Calculated results with some random noise added

With approximate HSE06, we obtain for Li on Al's site next to Y on Al's site in wurtzite AlN (P63mc) (remark: the host may rearrange around Li_Al–Y_Al(+2); the host may rearrange around Li_Al–Y_Al(+1)) a (+2/+1) CTL above the VBM of 0.13 eV.
Calculations on O vacancy in monoclinic HfO2 (P21/c) with approximate HSE06 yield a (−1/−2) CTL above the VBM of 5.44 eV.